Values estimated by a neural network for materials that may not exist.

| crystal | space group | case | functional | remark | result |
|---|---|---|---|---|---|
| a-SnInAlGaOx (Sn:In:Al:Ga = 48:21:20:11) | - | - | ML-r2SCAN+rVV10 | a learned potential made the glass | mass density 6.0 g cm⁻³ |
| Cd3Ga3Te4Se2 | P2_1/c | neutral V_Se, Se-rich conditions | ML-r2SCAN+rVV10 | - | energy of formation 2.6 eV |